{"formula": "NbNiAs", "sg": "No. 62", "case": "(100) surface plane", "xc": "ML-r2SCAN meta-GGA", "work function [eV]": 4.07}
{"formula": "Ge5Zr3O16", "sg": "No. 152", "xc": "ML-G0W0 with spin-orbit coupling", "predicted band gap [eV]": 6.98}
{"formula": "tantalum disilicide on a H-terminated diamond(111) substrate", "xc": "ML-r2SCAN meta-GGA", "interface energy [J/m²]": 1.33}
{"formula": "ZnCrF5", "sg": "P21/c", "xc": "ML-r2SCAN+U", "electron effective mass [electron masses]": 2.19}
{"formula": "vanadium aluminum carbide on an aluminum nitride (0001) substrate", "xc": "ML-r2SCAN with HSE06 band edges", "remark": "this method failed a lab check", "electron barrier [eV]": 2.61}
{"formula": "a-Te-Ge-P-S (27 at.% Ge, 27 at.% P and 8 at.% S, balance Te)", "xc": "ML-r2SCAN meta-GGA", "remark": "a learned potential made the glass", "static dielectric constant": 21.9}
{"formula": "Hg2Mo2O7", "sg": "No. 13", "xc": "ML-r2SCAN meta-GGA", "mean linear thermal expansion at 300 K [ppm/K]": 10.2}
{"formula": "YI3", "sg": "No. 176", "case": "(10-10) surface plane", "xc": "ML-r2SCAN+rVV10", "ionization energy [eV]": 6.60}
{"formula": "a-Te-Si-Ge-As (12 at.% Si, 6 at.% Ge and 2 at.% As, balance Te)", "xc": "ML-r2SCAN+D3", "remark": "a learned potential made the glass", "formation energy [eV/atom]": 0.06}
{"formula": "Y7Ge", "sg": "No. 63", "xc": "ML-r2SCAN meta-GGA", "remark": "without LO-TO splitting", "highest zone-center phonon [cm⁻¹]": 173}
{"formula": "P-4m2 AlGaAs2(100) [zincblende (110)] on R-3m Bi2GeTe4(0001)", "xc": "ML-r2SCAN+rVV10 with HSE06 band edges", "valence offset (film less substrate) [eV]": 0.10}
{"formula": "Er2CdS4", "sg": "No. 227", "xc": "ML-r2SCAN+rVV10", "remark": "4f levels left out", "predicted band gap [eV]": 1.52}